Machine-learning estimates, not calculations

With ML-r2SCAN+rVV10, we obtain for a film of CsH (100) (Fm-3m) on SnO2 (100) (P42/mnm) a work of separation of 0.63 J/m².

Calculations on a film of Fe3Al2Si4 (010) (Cmcm) on TiRe (110) (Pm-3m) with ML-r2SCAN+rVV10 yield a work of separation of 4.16 J/m².

With ML-r2SCAN+rVV10, we obtain for a film of Ca (100) (Fm-3m) on Ir3Si (101) (I4/mcm) a work of separation of 2.95 J/m².

Calculations on a film of TbZn (100) (Pm-3m) on LaPt2 (100) (Fd-3m) with ML-r2SCAN+rVV10 yield a work of separation of 3.18 J/m².

Calculations on a film of LiTa3O8 (110) (C2/c) on BaSnO3 (110) (Pm-3m) with ML-r2SCAN+rVV10 yield a work of separation of 1.12 J/m².

Calculations on Cmcm CaAg(010) on P42/mnm FeF2(110) with ML-r2SCAN+rVV10 (remark: this method failed a lab check: work of separation) yield a work of separation of 2.19 J/m².

With ML-r2SCAN+rVV10, we obtain for a film of NiSi (011) (Pnma) on Ca2GeO4 (100) (Pnma) (remark: this method failed a lab check: work of separation) a work of separation of 1.37 J/m².

Calculations on a film of MgSe (100) (Fm-3m) on Bi2Al4O9 (100) (Pbam) with ML-r2SCAN+rVV10 yield a work of separation of 0.21 J/m².

Calculations on a film of TaB (010) (Cmcm) on Ta2C (0001) (P-3m1) with ML-r2SCAN+rVV10 yield a work of separation of 6.25 J/m².

Calculations on a film of TaP (001) (I41md) on NbTe4 (100) (P4/mcc) with ML-r2SCAN+rVV10 yield a work of separation of 2.33 J/m².

With ML-r2SCAN+rVV10, we obtain for a film of ThTe (110) (Pm-3m) on V (110) (Im-3m) a work of separation of 2.72 J/m².

Calculations on I-4 Ni3P(100) on Pm-3m ScPt(110) with ML-r2SCAN+rVV10 yield a work of separation of 3.12 J/m².